Machine-learning estimates, not calculations

{"formula": "Pnma Ni2Si(101) on Fm-3m Ni(100)", "xc": "ML-estimated r2SCAN+rVV10", "work of separation per unit area [J/m²]": 4.4}
{"formula": "cubic lead sulfide (110)/tetragonal Cu₂CdGeTe₄(001) junction", "xc": "ML-estimated r2SCAN+rVV10", "work of separation per unit area [J/m²]": 0.6}
{"formula": "monoclinic Ba₂Bi₂O₅(100)/rhombohedral RbNdO₂(0001) junction", "xc": "ML-estimated r2SCAN+rVV10", "work of separation per unit area [J/m²]": 0.4}
{"formula": "ruthenium(0001)–nickel germanide (011) (MnP structure) interface", "xc": "ML-estimated r2SCAN+rVV10", "remark": "this method has passed no lab check, and failed one on pairs that react", "interface separation energy [J/m²]": 3.2}
{"formula": "cubic NdCd(111)/cubic TbMg(111) junction", "xc": "ML-estimated r2SCAN+rVV10", "work of separation per unit area [J/m²]": 2.4}
{"formula": "orthorhombic CaTi₂O₄(001)/tetragonal TaNi₂(112) junction", "xc": "ML-estimated r2SCAN+rVV10", "work of separation per unit area [J/m²]": 2.1}
{"formula": "Pm-3m Ti3AlC(110) on Fm-3m Rb2O(110)", "xc": "ML-estimated r2SCAN+rVV10", "remark": "this method failed a lab check: work of separation", "work of separation per unit area [J/m²]": 1.6}
{"formula": "Cmcm NiB(111) on Pmmm KAuO2(001)", "xc": "ML-estimated r2SCAN+rVV10", "remark": "this method failed a lab check: work of separation", "work of separation per unit area [J/m²]": 0.5}
{"formula": "lead(111)–alumina(112̄0) (corundum structure) interface", "xc": "ML-estimated r2SCAN+rVV10", "remark": "this method failed a lab check: a work of adhesion's change between two substrates", "interface separation energy [J/m²]": 0.5}
{"formula": "Fm-3m RbBr(110) on P42/mnm MnF2(110)", "xc": "ML-estimated r2SCAN+rVV10", "work of separation per unit area [J/m²]": 0.4}
{"formula": "aluminum(001)–lanthanum aluminate (101̄4) (rhombohedral perovskite structure) interface", "xc": "ML-estimated r2SCAN+rVV10", "remark": "this method failed a lab check: a work of adhesion's change between two substrates", "interface separation energy [J/m²]": 1.3}
{"formula": "rhombohedral LaCuO₃(011̄2)/orthorhombic Bi₂MoO₆(110) junction", "xc": "ML-estimated r2SCAN+rVV10", "remark": "this method failed a lab check: work of separation", "work of separation per unit area [J/m²]": 1.1}
{"formula": "Fm-3m ZrN(100) on P21/c La2SiO5(100)", "xc": "ML-estimated r2SCAN+rVV10", "remark": "this method failed a lab check: work of separation", "work of separation per unit area [J/m²]": 1.6}
{"formula": "cubic Sr₃BiN(110)/orthorhombic thorium disulfide (100) junction", "xc": "ML-estimated r2SCAN+rVV10", "work of separation per unit area [J/m²]": 1}
{"formula": "tetragonal AlInAs₂(001) [zincblende (100)]/tetragonal tin monoxide (001) junction", "xc": "ML-estimated r2SCAN+rVV10", "work of separation per unit area [J/m²]": 0.3}
{"formula": "tetragonal NbGa₃(001)/trigonal platinum diselenide (0001) junction", "xc": "ML-estimated r2SCAN+rVV10", "work of separation per unit area [J/m²]": 1.2}
{"formula": "orthorhombic yttrium orthoferrite (100)/cubic K₂Pt(110) junction", "xc": "ML-estimated r2SCAN+rVV10", "work of separation per unit area [J/m²]": 1.4}
{"formula": "orthorhombic chromium monoboride (010)/cubic platinum(100) junction", "xc": "ML-estimated r2SCAN+rVV10", "work of separation per unit area [J/m²]": 6.4}
{"formula": "tetragonal AgLaOS(001)/cubic zinc sulfide (110) junction", "xc": "ML-estimated r2SCAN+rVV10", "work of separation per unit area [J/m²]": 0.8}
{"formula": "monoclinic tantalum diarsenide (201̄)/monoclinic gallium oxide (100) junction", "xc": "ML-estimated r2SCAN+rVV10", "remark": "this method failed a lab check: work of separation", "work of separation per unit area [J/m²]": 0.4}
{"formula": "hexagonal nickel antimonide (101̄1)/cubic gallium antimonide (100) junction", "xc": "ML-estimated r2SCAN+rVV10", "remark": "this method failed a lab check: work of separation", "work of separation per unit area [J/m²]": 1.7}
{"formula": "Pm-3m MgAg(110) on F-43m CdTe(111)B", "xc": "ML-estimated r2SCAN+rVV10", "remark": "this method failed a lab check: work of separation", "work of separation per unit area [J/m²]": 0.8}
{"formula": "cubic rhodium(111)/hexagonal Zr₂InN(0001) junction", "xc": "ML-estimated r2SCAN+rVV10", "work of separation per unit area [J/m²]": 5.9}
{"formula": "Pm-3n Cr3Si(110) on F-43m ZnS(110)", "xc": "ML-estimated r2SCAN+rVV10", "remark": "this method failed a lab check: work of separation", "work of separation per unit area [J/m²]": 2.6}